Estimates for ideal, clean interfaces

ML-r2SCAN+rVV10 predicts that Mo (110)/B-terminated aluminium diboride-type TaB₂ (0001) (remark: this method has passed no lab check, and failed one on pairs that react) has a work of separation W_sep of 4.75 J m⁻².
ML-r2SCAN+rVV10 predicts that Cu (111)/zircon-type ScPO₄ (100) (remark: this method failed a lab check: a work of adhesion's change between two substrates) has a work of separation W_sep of 0.66 J m⁻².
ML-r2SCAN+rVV10 gives Nb₂GaC (0001) on ZrNi₃ (10-10) a work of separation W_sep of 5.17 J m⁻².
ML-r2SCAN+rVV10 predicts that P63/mmc LiO(0001) on I-4 InPS4(100) has a work of separation W_sep of 0.37 J m⁻².
ML-r2SCAN+rVV10 predicts that P63/mmc V2GaC(0001) on Pnnm Pd2B(101) has a work of separation W_sep of 4.81 J m⁻².
ML-r2SCAN+rVV10 gives TbHg (111) on NbRh₃ (100) a work of separation W_sep of 3.62 J m⁻².
ML-r2SCAN+rVV10 gives NiTe₂ (0001) on LiBr (100) (remark: this method failed a lab check: work of separation) a work of separation W_sep of 0.22 J m⁻².
ML-r2SCAN+rVV10 predicts that Ca₂Si (011) on Bi₂Sn₂O₇ (110) has a work of separation W_sep of 1.87 J m⁻².
ML-r2SCAN+rVV10 predicts that TaMoN (001) on AgInTe₂ (001) (remark: this method failed a lab check: work of separation) has a work of separation W_sep of 0.87 J m⁻².
ML-r2SCAN+rVV10 gives FeB (110) on Hf (0001) a work of separation W_sep of 3.98 J m⁻².
ML-r2SCAN+rVV10 gives HfS₂ (0001) on AlPO₄ (0001) a work of separation W_sep of 0.2 J m⁻².
ML-r2SCAN+rVV10 gives In (110) on hexagonal CdS (11-20) (remark: this method failed a lab check: work of separation) a work of separation W_sep of 0.52 J m⁻².